Estimated by a model fitted to DFT

Compound	Space group	System	Theory	Remark	Result
cubic Y2O3	Ia-3	C on O's site next to P on O's site	ML-DFT-HSE06	shallow levels aren't counted	(+3/+1) thermodynamic transition level above the valence band edge 3.01 eV
cubic BAs	-	(Cr_i–As_B) defect complex	ML-estimated DFT-HSE06	shallow levels aren't counted	(+1/0) thermodynamic transition level above the valence band edge 1.11 eV
monoclinic HfO2	P21/c	Re on Hf's site next to interstitial Co	ML-estimated DFT-HSE06	shallow levels aren't counted	(+3/+2) thermodynamic transition level above the valence band edge 2.46 eV
zinc-blende GaAs	F-43m	Al on Ga's site next to Cu on Ga's site	estimated DFT-HSE06	shallow levels aren't counted	(-1/-2) thermodynamic transition level above the valence band edge 0.51 eV
β-Ga2O3	C2/m, monoclinic	(V_Ga–Li_Ga) defect complex	surrogate DFT-HSE06	shallow levels aren't counted	(+1/0) thermodynamic transition level above the valence band edge 1.45 eV
4H-SiC	-	(C_i–Ti_Si) defect complex	estimated DFT-HSE06	shallow levels aren't counted	(-1/-2) thermodynamic transition level above the valence band edge 2.74 eV
zircon-type HfSiO4	-	interstitial vanadium next to a P substitutional on Si	estimated DFT-HSE06	shallow levels aren't counted	(+1/0) thermodynamic transition level above the valence band edge 4.88 eV
hexagonal BN	-	(F_i–C_N) defect complex	estimated DFT-HSE06	shallow levels aren't counted	(0/-1) thermodynamic transition level above the valence band edge 3.09 eV
theta-Al2O3	C2/m, monoclinic	(N_O–C_O) defect complex	estimated DFT-HSE06	shallow levels aren't counted	(+1/0) thermodynamic transition level above the valence band edge 3.5 eV
tetragonal TiSrO3	I4/mcm, tetragonal	(W_Ti–Na_Ti) defect complex	ML-estimated DFT-HSE06	shallow levels aren't counted	(-1/-2) thermodynamic transition level above the valence band edge 3.15 eV
α-SnO	P4/nmm, tetragonal	(Mn_i–Te_O) defect complex	ML-estimated DFT-HSE06	shallow levels aren't counted	(+3/+2) thermodynamic transition level above the valence band edge 0.16 eV
m-ZrO2	-	(O_i–P_O) defect complex	estimated DFT-HSE06	shallow levels aren't counted	(-1/-3) thermodynamic transition level above the valence band edge 3.48 eV
ZrHfO4	Pc, monoclinic	(Lu_Zr–I_O) defect complex, alloy with ordered site occupancy	surrogate DFT-HSE06	shallow levels aren't counted	(0/-2) thermodynamic transition level above the valence band edge 4.95 eV
low quartz (SiO2)	-	(Na_i–Re_Si) defect complex	estimated DFT-HSE06	shallow levels aren't counted	(+2/+1) thermodynamic transition level above the valence band edge 3.06 eV
diamond-cubic Ge	Fd-3m	Sb on Ge's site next to interstitial Na	ML-estimated DFT-HSE06	shallow levels aren't counted	(+2/0) thermodynamic transition level above the valence band edge 0.62 eV
CuAu-type GaInAs2	-	(Ti_Ga–C_Ga) defect complex, alloy with ordered site occupancy	ML-predicted DFT-HSE06	shallow levels aren't counted	(+2/+1) thermodynamic transition level above the valence band edge 0.63 eV